ML estimates for possibly hypothetical materials (not simulated directly)

Task: estimate the ML model of the study of adsorption in HSE06 (starting from r2SCAN+rVV10's structures) result for SnZnCuTi (001) (space group Pmmm).
Answer: adsorption energy of C by HSE06 1.99 eV

Q: What does ML-r2SCAN give for Ir₃Pt (111) (space group Pm3̄m)?
A: The adsorption energy of H by r2SCAN is -0.55 eV.

Task: estimate the ML-RPBE result for SnBa₃O₅ (120) (space group Amm2).
Answer: adsorption energy of C by RPBE 3.89 eV

Q: What does ML-RPBE give for Rh₂Si₃Bi (011) (space group P1)?
A: The adsorption energy of H by RPBE is -0.31 eV.

Task: estimate the ML model of the study of adsorption in HSE06+D4 (starting from r2SCAN's structures) result for Ga₃Cu₇La₂ (101) (space group P2/m).
Answer: adsorption energy of F by HSE06+D4 -2.16 eV

Q: What does ML-r2SCAN give for DyBO₃ (101̄4) (space group R3̄c)?
A: The adsorption energy of NH3 by r2SCAN is -1.08 eV.

Q: What does ML-RPBE give for Ga₃PdY₃ (401) (space group C2/m)?
A: The adsorption energy of H by RPBE is -0.60 eV.

Task: estimate the ML-RPBE result for Mg₁₆As₇ (111) (space group I4̄3m).
Answer: adsorption energy of H2O by RPBE -0.67 eV

Q: What does ML-r2SCAN give for Ga₂Mn₄Zr₄S₇ (101̄2) (space group P6₃/mmc)?
A: The adsorption energy of N by r2SCAN is -1.24 eV.

Task: estimate the ML-RPBE result for Ni₂N (0001) (space group R3̄m).
Answer: adsorption energy of S by RPBE -1.26 eV

Q: What does an ML model of the study of adsorption in HSE06+D4 (starting from r2SCAN+rVV10's structures) give for Cu₅Ti₅Zr₆Y₆ (001) (space group P2₁)?
A: The adsorption energy of S by HSE06+D4 is -3.88 eV.

Q: What does ML-RPBE give for Pt₄Ni₅Ge (151) (space group Cmmm)?
A: The adsorption energy of S by RPBE is -1.55 eV.

Q: What does ML-r2SCAN give for the (11-20) surface of BaCo5 (space group P6/mmm)?
A: The adsorption energy of NH3 by r2SCAN is -0.74 eV.

Task: estimate the ML model of the study of adsorption in HSE06 (starting from r2SCAN+rVV10's structures) result for YHf₂N₃ (101̄2) (space group P3̄m1).
Answer: adsorption energy of H by HSE06 -0.58 eV

Task: estimate the ML-RPBE result for the (110) surface of BaFe2Sb3 (space group Cmcm).
Answer: adsorption energy of H by RPBE -0.07 eV

Task: estimate the ML-RPBE result for PaB₄ (211) (space group P4/mbm).
Answer: adsorption energy of CO by RPBE -1.63 eV

Task: estimate the ML-RPBE result for Mo₂BC (010) (space group Cmcm).
Answer: adsorption energy of OH by RPBE -0.11 eV

Q: What does ML-RPBE give for PbMn₂Y₂ (010) (space group Cmmm)?
A: The adsorption energy of H by RPBE is -0.62 eV.

Task: estimate the ML-r2SCAN result for Pt₂Ge₃ (100) (space group Pnma).
Answer: adsorption energy of CO by r2SCAN -1.00 eV

Q: What does an ML model of the study of adsorption in HSE06 (starting from r2SCAN's structures) give for Cu₂MgBa₂ (011) (space group Immm)?
A: The adsorption energy of H by HSE06 is -0.53 eV.

Q: What does ML-RPBE give for the (100) surface of Ti3Pt2W (space group Fd-3m)?
A: The adsorption energy of Cl by RPBE is -2.24 eV.

Q: What does ML-RPBE give for the (100) surface of Y2BiS2 (space group I4/mmm)?
A: The adsorption energy of CO by RPBE is -0.41 eV.

Q: What does an ML model of the study of adsorption in HSE06 (starting from r2SCAN's structures) give for the (10-1) surface of AgNpO4 (space group P21/c)?
A: The adsorption energy of H by HSE06 is -1.43 eV.

Q: What does an ML model of the study of adsorption in HSE06+D4 (starting from r2SCAN+rVV10's structures) give for the (40-3) surface of Ca3PtSn3 (space group C2/m)?
A: The adsorption energy of H by HSE06+D4 is -0.37 eV.

Task: estimate the ML-RPBE result for ordered Hf₀.₅Zr₀.₅Ge (112̄0) (space group R3̄m).
Answer: adsorption energy of OH by RPBE -1.23 eV

Q: What does ML-r2SCAN give for Zn₂RhMgBa (102) (space group P4/mmm)?
A: The adsorption energy of CO by r2SCAN is -1.89 eV.

Task: estimate the ML-RPBE result for AlCo (110) (space group Pm3̄m).
Answer: adsorption energy of C by RPBE 2.03 eV

Q: What does an ML model of the study of adsorption in HSE06+D4 (starting from r2SCAN's structures) give for Mo₂YN₃ (001) (space group P2₁/c)?
A: The adsorption energy of H by HSE06+D4 is -1.01 eV.

Task: estimate the ML-r2SCAN result for the (001) surface of HfAg2W5 (space group I4/mmm).
Answer: adsorption energy of F by r2SCAN -0.54 eV

Task: estimate the ML model of the study of adsorption in HSE06 (starting from r2SCAN+rVV10's structures) result for CeSe₂S (010) (space group Cmcm).
Answer: adsorption energy of O by HSE06 2.21 eV

Q: What does ML-r2SCAN give for SnGa₂Hf₂Te₉ (031̄) (space group P1)?
A: The adsorption energy of H by r2SCAN is 0.10 eV.

Q: What does ML-RPBE give for In₂SrGe₂ (101̄1) (space group P3̄m1)?
A: The adsorption energy of N by RPBE is 1.04 eV.